Learned estimates of DFT results for real and hypothetical materials (not calculations):

## F1 Mo1 O4 Tm1 (C2/m, no. 12), H in an interstitial position
ML-r2SCAN with HSE06 band edges results
remark: further charges may be stable; 4f levels left out
(−1/0) level's depth below the conduction band minimum: 0.27 eV

## cinnabar HgTe, Li replacing Hg
ML-r2SCAN+rVV10 with HSE06 band edges results
remark: further charges may be stable
(−1/0) level's depth below the conduction band minimum: 0.98 eV

## Mg5 S2 Te3 (I-4m2, no. 119), Co replacing Mg
ML-r2SCAN with HSE06 band edges results
remark: further charges may be stable
(−1/0) level's depth below the conduction band minimum: 0.61 eV

## Ca1 O8 Te1 Zr2 (Cmmm, no. 65), N replacing O
ML-DFT-HSE06 results
remark: further charges may be stable
(−1/0) level's depth below the conduction band minimum: 1.64 eV

## CuZn2SbS4 (I-42m), Cu vacancy
ML-DD-RSH-CAM results
remark: further charges may be stable
(−1/0) level's depth below the conduction band minimum: 1.60 eV

## Ag2 Cd1 S1 Se3 Si1 (P1, no. 1), Se vacancy
ML-r2SCAN+rVV10 with HSE06 band edges results
remark: further charges may be stable
(−1/0) level's depth below the conduction band minimum: 0.23 eV

## As2 Fe1 (Pnnm, no. 58), C replacing As
ML-r2SCAN with HSE06 band edges results
remark: further charges may be stable
(−1/0) level's depth below the conduction band minimum: 0.52 eV

## BeSiAs2 (I-42d), Li on Be's site
ML-DFT-HSE06 results
remark: further charges may be stable
(−1/0) level's depth below the conduction band minimum: 1.62 eV

## Mo1 O7 Te1 Zn2 (P2_1, no. 4), Li replacing Zn
ML-DD-RSH-CAM results
remark: further charges may be stable
(−1/0) level's depth below the conduction band minimum: 4.00 eV

## CaNa2SnSe4 (I222), interstitial H
ML-DFT-HSE06 results
remark: further charges may be stable
(−1/0) level's depth below the conduction band minimum: 0.93 eV

## As2 Sr1 Zn2 (P-3m1, no. 164), Li replacing Sr
ML-DFT-HSE06 results
remark: further charges may be stable
(−1/0) level's depth below the conduction band minimum: 1.08 eV

## Bi2 Ca1 O4 (I4_1/a, no. 88), N replacing O
ML-DD-RSH-CAM results
remark: further charges may be stable
(−1/0) level's depth below the conduction band minimum: 2.34 eV

## Co1 Sb1 Ti1 (F-43m, no. 216), Sn replacing Sb
ML-r2SCAN with HSE06 band edges results
remark: further charges may be stable
(−1/0) level's depth below the conduction band minimum: 1.38 eV

## As2 Si1 (Pbam, no. 55), O replacing As
ML-DFT-HSE06 results
remark: further charges may be stable
(−1/0) level's depth below the conduction band minimum: 0.54 eV

## RaSO4 (Pnma), N on O's site
ML-r2SCAN with HSE06 band edges results
remark: further charges may be stable
(−1/0) level's depth below the conduction band minimum: 4.87 eV

## S2 Sn1 (P-3m1, no. 164), Er replacing Sn
ML-r2SCAN+rVV10 with HSE06 band edges results
remark: further charges may be stable; 4f levels left out
(−1/0) level's depth below the conduction band minimum: 1.77 eV

## C1 Mg2 (Fm-3m, no. 225), Co replacing Mg
ML-r2SCAN with HSE06 band edges results
remark: further charges may be stable
(−1/0) level's depth below the conduction band minimum: 0.17 eV

## Ga1 Se1 (P6_3/mmc, no. 194), N replacing Se
ML-r2SCAN+rVV10 with HSE06 band edges results
remark: further charges may be stable
(−1/0) level's depth below the conduction band minimum: 1.68 eV

## Y2O3 (C2/m), P on O's site
ML-DFT-HSE06 results
remark: further charges may be stable
(−1/0) level's depth below the conduction band minimum: 3.00 eV

## Ge1 Hf3 O8 (I-42m, no. 121), O vacancy
ML-DD-RSH-CAM results
remark: further charges may be stable
(−1/0) level's depth below the conduction band minimum: 1.50 eV

## Ba2YGaTe5 (Cmc21), Li on Ga's site
ML-DFT-HSE06 results
remark: further charges may be stable
(−1/0) level's depth below the conduction band minimum: 0.84 eV

## KNbSe2 (P63/mmc), Se vacancy
ML-r2SCAN with HSE06 band edges results
remark: further charges may be stable
(−1/0) level's depth below the conduction band minimum: 0.30 eV

## Ba1 S3 (Aea2, no. 41), N replacing S
ML-DD-RSH-CAM results
remark: further charges may be stable
(−1/0) level's depth below the conduction band minimum: 0.79 eV

## Ge5 Si11 (Cm, no. 8), In replacing Ge
ML-r2SCAN with HSE06 band edges results
remark: further charges may be stable
(−1/0) level's depth below the conduction band minimum: 0.97 eV